Calculated results with some random noise added

approximate HSE run on m-HfO2, oxygen vacancy defect neighboring substitutional aluminum on the hafnium site (VO–AlHf) finished: transition level below conduction band (+1/0) = 1.52 eV
approximate HSE run on alpha-Al2O3 [R-3c], substitutional zirconium on the aluminum site neighboring substitutional magnesium on the aluminum site (ZrAl–MgAl) finished: binding energy (positive if they attract) (Fermi level at the conduction band's bottom) = -0.55 eV